Surrogate-model predictions for possibly hypothetical materials (not first-principles results)

With ML-r²SCAN, we obtain for Al2O3 with a crystalline V3Ru metal gate (remark: a learned potential made the glass; this method failed a lab check) an effective work function of 4.13 eV. With ML-r2SCAN+U+rVV10, we obtain for tetragonal KMnCl3 (P4/mbm, tetragonal) (at 300 K) a κL (isotopically pure) of 0.98 W/(m·K). With ML-r2SCAN+rVV10 with HSE06 band edges, we obtain for Ni (111) on LaPO4 (001) a barrier height ΦBn of 3.30 eV. With ML-r²SCAN, we obtain for an orthorhombic NaCd2AlS4(100) slab (Pmn2_1, orthorhombic) a surface formation energy of 0.42 J/m2. With ML-r2SCAN+rVV10 with HSE06 band edges, we obtain for Ir (001) on KCl (110) a barrier height ΦBn of 2.92 eV. With ML-r2SCAN+rVV10, we obtain for monoclinic Y6Sb2As3Te (C2/m, monoclinic) an unscreened plasma frequency of 3.14 eV. Calculations on orthorhombic NaCuHfSe2S (Cmcm, orthorhombic) with ML-r²SCAN yield a me* of 0.65 m_e. Calculations on a tetragonal CaGeN(001) slab (P4/nmm, tetragonal) with ML-r2SCAN+rVV10 yield a work function Φ of 2.66 eV.